These calculated values have been blurred a little, so none is exact.

For reference, the approximate DFT (r2SCAN) energy of segregation from the silicon interior to the interface for N replacing Ge or Si at the interface between Ge and the Si(001) substrate (incorporated dose: 1.69x10^14 at/cm2) (remark: another sort of site lies lower) is about -0.03 eV.
Checked the approximate DFT (r2SCAN) dopant energy at the interface relative to that in bulk In$_{0.5}$Ga$_{0.5}$As for B_Al, B_Ga or B_In at the In$_{0.5}$Al$_{0.5}$As/In$_{0.5}$Ga$_{0.5}$As(001) interface (incorporated dose: 1.44x10^14 at/cm2) and got about -0.07 eV.
For Tl in place of Ge or Si at the interface of Si0.75Ge0.25 on Si(110) (1.19×10¹⁴ per cm²) (remark: the alloy is an ordered stand-in), approximate DFT (r2SCAN) gives the energy of segregation from the silicon interior to the interface as about -0.10 eV.
Within approximate hybrid DFT (HSE06), the dopant energy at the interface relative to that in bulk InP for interfacial B occupying Al or In lattice sites in the In$_{0.5}$Al$_{0.5}$As/InP(001) heterostructure (incorporated dose: 1.43x10^14 at/cm2) comes to about -0.1 eV.
The approximate DFT (r2SCAN) prediction for the energy of segregation from the germanium interior to the interface of Zn replacing Ge or Si at the interface between Ge and the Si(110) substrate (incorporated dose: 0.8x10^14 at/cm2) is about 0.10 eV.
